Machine-learning estimates for real and hypothetical materials:

Task: estimate the ML-DFT (r2SCAN) result for glassy 35.8La2O3-30.8Y2O3-33.3GeO2 (mol%) (remark: a learned potential made the glass).
Answer: static dielectric constant 19

Q: What does ML-DFT (r2SCAN) give for amorphous Ta67Ca33 oxide (remark: a learned potential made the glass)?
A: The static dielectric constant is 16.

Task: estimate the ML-DFT (r2SCAN) result for glassy As23Sb27Te50 (remark: a learned potential made the glass).
Answer: static dielectric constant 38

Task: estimate the ML-DFT (r2SCAN) result for glassy 41.8Ga2O3-58.2HfO2 (mol%) (remark: a learned potential made the glass).
Answer: static dielectric constant 14

Task: estimate the ML-DFT (r2SCAN) result for amorphous Ti65Sr24Si6La5 oxide (remark: a learned potential made the glass).
Answer: static dielectric constant 21

Q: What does ML-DFT (r2SCAN) give for amorphous Zn73W13Ga14 oxide (remark: a learned potential made the glass)?
A: The static dielectric constant is 14.

Task: estimate the ML-DFT (r2SCAN) result for glassy 51.5Al2O3-27.3HfO2-21.2TeO2 (mol%) (remark: a learned potential made the glass).
Answer: static dielectric constant 12

Task: estimate the ML-DFT (r2SCAN) result for amorphous Ge21Sb24Te55 (remark: a learned potential made the glass).
Answer: static dielectric constant 41

Task: estimate the ML-DFT (r2SCAN) result for glassy 47.7Al2O3-39.3B2O3-13.1ZrO2 (mol%) (remark: a learned potential made the glass).
Answer: static dielectric constant 7.1

Q: What does ML-DFT (r2SCAN) give for glassy 68.5Ta2O5-13Al2O3-14.8ZrO2-3.7Ga2O3 (mol%) (remark: a learned potential made the glass)?
A: The static dielectric constant is 16.

Q: What does ML-DFT (r2SCAN) give for glassy 57.3ZrO2-13.5Ta2O5-25.7TiO2-3.5Lu2O3 (mol%) (remark: a learned potential made the glass)?
A: The static dielectric constant is 23.

Q: What does ML-DFT (r2SCAN) give for amorphous Al62Si30Ti8 oxide (remark: a learned potential made the glass)?
A: The static dielectric constant is 7.5.

Task: estimate the ML-DFT (r2SCAN) result for glassy Ni15Ge33Te52 (remark: a learned potential made the glass).
Answer: static dielectric constant 27

Task: estimate the ML-DFT (r2SCAN) result for glassy 55.6SnO2-26ZnO-11.8Al2O3-6.5Ga2O3 (mol%) (remark: a learned potential made the glass).
Answer: static dielectric constant 13

Task: estimate the ML-DFT (r2SCAN) result for glassy Si0.51Y0.19Mg0.18Al0.12O0.781N0.589 (remark: a learned potential made the glass).
Answer: static dielectric constant 11

Q: What does ML-DFT (r2SCAN) give for glassy Ge15As21Sb20Se44 (remark: a learned potential made the glass)?
A: The static dielectric constant is 17.